Values estimated by a neural network for real and hypothetical materials (not calculations)

When melt-quenched amorphous Hf$_{0.74}$Si$_{0.16}$Zr$_{0.1}$O$_{1.405}$N$_{0.396}$ is calculated with ML-r2SCAN+rVV10 (remark: a learned potential made the glass), the mass per unit volume is 8.27 g/cc.
We ran ML-r2SCAN+rVV10 on a cubic ScSe$_2$(1 1 0) slab (Pa$\bar{3}$, cubic) and found that its E$_{vac}$ − E$_{VBM}$ is 5.64 eV.
When a tetragonal TaMoTe(0 0 1) slab (P4/nmm, tetragonal) is calculated with ML-DFT (r2SCAN), the C adsorption energy (r2SCAN) is 4.29 eV.
We ran ML-DFT (r2SCAN) on amorphous Sc43Hf31La26 oxide (remark: a learned potential made the glass) and found that its DC dielectric constant is 21.7.
We ran ML-r2SCAN with HSE06 band edges on Zn on Cu's site in Cu2AlBS4 (I-4) (remark: further charges may be stable) and found that its E(0/1-) - E$_{VBM}$ is 2.71 eV.
We ran ML-r2SCAN+rVV10 on B15H16N2Se (P-1) and found that its formation energy is -0.15 eV/atom.
When triclinic Mg$_8$Mn$_3$GeSe$_{12}$ (P1, triclinic) is calculated with ML-r2SCAN+rVV10, the B$_0$ is 50.4 GPa.
When an antimony substitutional on tin in orthorhombic CaSnO$_3$ is calculated with ML-hybrid DFT (HSE06) (remark: further charges may be stable), the E(1+/0) - E$_{VBM}$ is 4.19 eV.
We ran ML-r2SCAN+rVV10 with HSE06 band edges on the TiS$_2$–1L WSSe (S side down) interface (remark: this method failed a lab check) and found that its E$_c$ − E$_F$ at the interface is 1.69 eV.
We ran ML-r2SCAN+rVV10 on a bilayer of Nb$_2$PdS$_6$ (remark: this method failed a lab check) and found that its work of adhesion (W$_{ad}$) is 0.350 J m-2.
We ran ML-hybrid DFT (HSE06) on orthorhombic Zn$_4$SiN$_4$ (Cmc2$_1$, orthorhombic) and found that its electronic part of the relative permittivity (ε$_{el}$) is 5.64.
When the interface between CdBa and a-ZrO$_2$ is calculated with ML-DFT (r2SCAN) (remark: a learned potential made the glass), the unrelaxed work of adhesion is 2.30 J m-2.
When monoclinic LiCr$_5$S$_8$ (Cm, monoclinic) is calculated with ML-r2SCAN, quasi-harmonic to first order, the r2SCAN-calculated average linear thermal expansivity at T = 300 K is 10.5 ppm/°C.
When amorphous Zr38Hf37La25 oxide is calculated with ML-DFT (r2SCAN) (remark: a learned potential made the glass), the DC dielectric constant is 22.5.
We ran ML-DFT (r2SCAN) on tetragonal Zr$_3$Sb$_2$ (P4/mbm, tetragonal) and found that its electrical resistivity at 300 K is 67 μΩ cm.
We ran ML-DFT (r2SCAN) on melt-quenched amorphous 62La$_2$O$_3$–17Ta$_2$O$_5$–12Y$_2$O$_3$–9Bi$_2$O$_3$ (mol%) (remark: a learned potential made the glass) and found that its DC dielectric constant is 24.4.
We ran an ML model of a dielectric-dependent hybrid + spin-orbit coupling on La0.5Y0.5ScO3/SrZr0.5Sn0.5O3 on NaSbO3(001) (remark: this method failed a lab check) and found that its E$_v$(first layer) - E$_v$(second layer) is 0.80 eV.
We ran an ML model of a learned potential on amorphous Ge14Ga13As11S52Sb10 and found that its density (d) is 3.65 g/cc.
We ran ML-DFT (r2SCAN) on the interface between largely disordered Sr$_3$Al and a-Al$_2$O$_3$, interfacial oxygen 4.5 nm⁻² (remark: a learned potential made the glass; this method failed a lab check) and found that its metal gate effective work function is 3.08 eV.
We ran ML-r2SCAN+rVV10 on the CaO(100)/Ti$_2$N(110) interface (remark: this method failed a lab check) and found that its ideal work of separation (W$_{sep}$) is 1.80 J m-2.
We ran ML-r2SCAN+rVV10 on the (112) surface of SrPuSe3 (Cmcm) and found that its E$_{vac}$ − E$_{VBM}$ is 5.09 eV.
We ran ML-r2SCAN+rVV10 with HSE06 band edges on Bi(0001) on La-ended La2SiO5(010) (X1 oxyorthosilicate structure) and found that its E$_c$ − E$_F$ at the interface is 2.87 eV.
We ran ML-DFT (r2SCAN) on an orthorhombic Ca$_6$Al$_2$Sn(0 1 0) slab (Immm, orthorhombic) and found that its workfunction is 2.75 eV.
When the HfN(100)–1L TiS$_3$ interface is calculated with ML-r2SCAN+rVV10 with HSE06 band edges (remark: this method failed a lab check), the E$_c$ − E$_F$ at the interface is 0.07 eV.